Crystal & Method & Remark & Threshold voltage shift [V] \\
\hline
amorphous SiO$_{2}$–HfO$_{2}$ dielectric stack whose bismuth oxide interlayer contains 10.9×10¹⁴ cations per square centimetre & ML-DFT (r2SCAN) & a learned potential made the glass; this method failed a lab check; the HfO2 is largely crystalline & -0.719 \\